Q: What does ML-r2SCAN+rVV10 give for LiZn2BiTe4 (R3m)?
A: The mean lattice thermal conductivity with one isotope of each element at 300 K by the Boltzmann equation in r2SCAN is 2.59 W/(m K).

Q: What does ML-DFT-r2SCAN give for N3 Sb1 Zn2 (Cmc2$_1$, orthorhombic)?
A: The mean lattice thermal conductivity with one isotope of each element at 300 K by the Boltzmann equation in r2SCAN is 39 W/(m K).